Machine-learning estimates for real and hypothetical materials (not simulated directly):

EuNi5Sb (R-3m) / ML-r2SCAN meta-GGA / degree of transport spin polarisation: -13 %
Nb2Rh3Cu (P-3m1) / ML-r2SCAN meta-GGA / degree of transport spin polarisation: 0 %